These calculated values have been blurred a little, so none is exact

With approximate HSE06, we obtain for substitutional N on the O site next to a single Si atom replacing Ga in crystalline InGaZnO4, with Ga and Zn ordered in rows a transition level above valence band (+3/+2) of 0.49 eV.
With approximate HSE06, we obtain for the nearest-neighbour configuration of one F atom in place of a host O atom and F at a site normally held by O in α-quartz SiO2 a CBM-referenced depth of ε(0/-2) of 1.37 eV.
With approximate HSE06, we obtain for La on the Hf sublattice directly beside the Ba_Hf substitutional defect in monoclinic HfO2 in P21/c (remark: the host may rearrange around Ba_Hf–La_Hf(-1)) a -1/-3 charge-state transition energy above the VBM of 2.03 eV.
With approximate HSE06, we obtain for the Al_Hf substitutional defect in the first coordination shell of La substituting for Zr in HfZrO4 in Pc (an ordered alloy) (remark: Al_Hf–La_Zr(0) can rearrange into a lower defect; the host may rearrange around Al_Hf–La_Zr(0); Al_Hf–La_Zr can rearrange into a lower defect) a 0/-2 thermodynamic level (from VBM) of 1.37 eV.
With approximate HSE06, we obtain for the Al_Si-Ge_Si complex in 4H-SiC in P63mc a binding energy, neutral complex from neutral partners of 0.4 eV.
Calculations on the interstitial Si atom [0] in GeO2 (α-quartz) with approximate r2SCAN (remark: r2SCAN's barrier changed by +0.45 eV from the smaller supercell to the larger, so it may not be converged in the cell's size; In r2SCAN a form with the displaced host atom further from the guest, or the host further rearranged, lies up to 0.1 eV below the lowest compact form; At the highest saddle the closed shell isn't the lowest electronic state) yield a migration enthalpy (in all three dimensions) of 3.24 eV.
Calculations on C on Si's site next to interstitial Ni in silicon with approximate HSE06 yield a binding energy (positive if they attract) (Fermi level at mid-gap) of -0.04 eV.
With approximate HSE06, we obtain for the nearest-neighbour configuration of the N-on-O substitution and the Si-on-Zr substitution in monoclinic ZrO2 in P21/c (remark: the host may rearrange around N_O–Si_Zr(+7); N_O–Si_Zr(+7) may not be converged) an energy gain upon N_O(+5) + Si_Zr(+1) + h⁺ → N_O–Si_Zr(+7) of 2.03 eV.